# ML estimates (not calculations)

When amorphous Sb63Ti37 oxide is calculated with ML-r2SCAN (remark: a learned potential made the glass), the estimated gap with tail states is 2.67 eV.

We ran ML-HSE06 on Mg2ZnO3 (space group C2/c) and found that its estimated band gap is 4.72 eV.

When amorphous Zr44Hf37Sr19 oxynitride with 42% N is calculated with ML-r2SCAN+rVV10 (remark: a learned potential made the glass), the formation energy is -2.75 eV/atom.

When amorphous Hf20S4Te69Se7 is calculated with ML-r2SCAN (remark: a learned potential made the glass), the static dielectric constant is 25.4.

When La3Ag11 (space group Immm) is calculated with ML-r2SCAN, the mean linear thermal expansion at 300 K is 17.6 ppm/K.

When BiInO3/BaxPb1−xSnO3 (x = 0.5), strained to Ba0.5Pb0.5ZrO3 (001) is calculated with an ML model of a dielectric-dependent hybrid + spin-orbit coupling (remark: this method failed a lab check), the hole barrier from the first layer into the second is 0.71 eV.

When 1L-GaTe contacted by Bi(01-12) is calculated with ML-r2SCAN+rVV10, the unrelaxed work of separation is 0.28 J/m².

When Al(111) on Mo2N(001) (anti-anatase structure) is calculated with ML-r2SCAN+rVV10 (remark: this method failed a lab check), the work of separation is 2.82 J/m².